Estimates for ideal, clean interfaces

Ta2B(001) on a MoN(10-10) substrate by ML-r2SCAN+rVV10 → work of separation 5.2 J/m²
SrN2O6(110) on a SrTiO3(110) substrate by ML-r2SCAN+rVV10 → work of separation 0.7 J/m²